Output of a DFT surrogate for real and hypothetical materials.

With ML-DFT (r2SCAN), we obtain for Ba2 Ca1 Mg3 O14 Si4 in No. 62 a hole mass of 10.0 m_e.
Calculations on CdAu2SiS4 in I-42d with ML-HSE06, on the structure from r2SCAN+rVV10 yield an electronic permittivity in HSE06 of 5.74.
Calculations on Mg on O's site in CuNbO3 in C2/m (in the growth that favours it most) with ML-r2SCAN with HSE06 band edges (remark: further charges may be stable) yield a formation energy with Fermi level in mid gap of 4.49 eV.
Calculations on cubic perovskite rubidium calcium fluoride (110) on cubic barium stannate (100), lattice match 3 with ML-r2SCAN+rVV10 (remark: this method failed a lab check) yield a work of separation of 1.11 J/m².
With ML-hybrid DFT (HSE06), we obtain for Br7 Ca4 P1 Pb3 Se2 in No. 5 an estimated band gap of 2.33 eV.
With ML-hybrid DFT (HSE06), we obtain for Li on Ca's site in Ca4LaO(BO3)3 in Cm (remark: further charges may be stable) a transition level above valence band (0/-1) of 0.67 eV.
Calculations on the Ag6 Pd20 Y3 (111) surface in No. 225 with ML-DFT (r2SCAN) yield a work function of 4.56 eV.
With ML-r2SCAN+rVV10, we obtain for Ba2 Ce1 Li2 S5 in No. 12 a hole mass of 1.70 m_e.